Read every value below as a machine-learned estimate of what the stated method would give, not as a calculation or measurement. Some random noise has been added.

Entry for the gallium-on-Ge substitution at the junction of Sn and Ge(001) (remark: an idealized interface): ML-estimated DFT-r2SCAN interface segregation energy (referenced to the dopant inside the semiconductor, negative if the best interface site attracts it) = -0.4 eV.
The ML-estimated DFT-r2SCAN number for the dopant segregation energy of arsenic occupying one Si site at the boundary between Si(111) and a film of CoSi2 (remark: an idealized interface) is -0.3 eV.
Modelling a single lithium interstitial at the boundary between Si(001) and a film of RhGa (remark: an idealized interface) with ML-estimated DFT-r2SCAN, one finds that the interface segregation energy (lowest-energy interface site minus semiconductor bulk site) is -0.7 eV.
Based on ML-estimated DFT-r2SCAN, the interface segregation energy (lowest-energy interface site minus semiconductor bulk site) for the a-B0.9Hf0.1O1.55/Si(001) heterointerface hosting a single nitrogen interstitial (remark: an idealized interface; a learned potential made the glass) is estimated at -1.34 eV.
Method: ML-estimated DFT-r2SCAN; property: segregation energy (negative when the best interface site is more stable than a site inside the semiconductor); structure: substitutional indium at the interface of NbB2 on Si(110) (remark: an idealized interface); value: about -2.01 eV.
Entry for the Pt_i defect sitting between the Pd2Ge film and the Ge(111) surface (remark: an idealized interface): ML-estimated DFT-r2SCAN segregation energy = -2.2 eV.
The ML-estimated DFT-r2SCAN functional places the minimum segregation energy (interface minus semiconductor interior, at the most favourable site) for a substitutional arsenic atom at the junction of TaB (relaxed from COD 2310099) and Si(110) (remark: an idealized interface) at -0.9 eV.
Q: What is the ML-estimated DFT-r2SCAN segregation energy (final minus initial energy as the dopant leaves the semiconductor interior for the best interface site) for interstitial zinc at the Lu3Si5 (AlB2 type with ordered vacancies)/Ge(111) interface (remark: an idealized interface)? A: -1.8 eV.
For carbon occupying one Si site at the interface of Tl on Si(001) (remark: an idealized interface), the dopant segregation energy expected from ML-estimated DFT-r2SCAN is -0.49 eV.
Checked the ML-estimated DFT-r2SCAN segregation energy (energy change on moving the dopant from inside the semiconductor to its most stable interface site) for the ZrGe/Si(001) interface with a single hydrogen interstitial (remark: an idealized interface) and got about -1.1 eV.
The best-site segregation energy that ML-estimated DFT-r2SCAN assigns to an interstitial ruthenium atom at the Si3Ge(001) face beneath a layer of a-Sc2O3 (remark: an idealized interface; a learned potential made the glass) is -1.1 eV.
With ML-estimated DFT-r2SCAN, the segregation energy (negative when the best interface site is more stable than a site inside the semiconductor) for a-Sc0.9Hf0.1O1.55 on Si(001) with the Mn_i defect at the interface (remark: an idealized interface; a learned potential made the glass) is 0.1 eV.
For substitutional arsenic on the Si site at the interface of Si(001) with an overlayer of Sb (remark: an idealized interface), ML-estimated DFT-r2SCAN gives the best-site segregation energy as -0.5 eV.
